{"formula": "TaAlAgB3N6", "sg": "Pnma, no. 62", "xc": "ML-r2SCAN meta-GGA", "high-frequency relative permittivity": 5.4}
{"formula": "Se0.43As0.29Ge0.2Sb0.08 glass", "xc": "ML-r2SCAN meta-GGA", "remark": "a learned potential made the glass", "static k value": 14}
{"formula": "H18C30N3ClO6", "sg": "P1, no. 1", "xc": "ML-r2SCAN+rVV10", "hole effective mass [mₑ]": 9}
{"formula": "CaGa2O(BO3)2(10-14) slab", "sg": "R32, no. 155", "case": "from the bulk band edges", "xc": "ML-r2SCAN+U", "ionization energy [eV]": 7.4}
{"formula": "LaScSe3", "sg": "Pnma", "xc": "ML-r2SCAN and r2SCAN+rVV10", "static k value": 21}
{"formula": "Mn3Fe3Co3Ni5Sn3", "sg": "P-1, no. 2", "xc": "ML-r2SCAN meta-GGA", "bulk modulus B [GPa]": 156}
{"formula": "LiRuP2S6(0001) slab", "sg": "P-31c, no. 163", "xc": "ML-r2SCAN+rVV10", "ionization energy [eV]": 5.9}
{"formula": "Tb2MgTe4(310) slab", "sg": "Fd-3m, no. 227", "xc": "ML-r2SCAN meta-GGA", "E_surf [J/m²]": 0.5}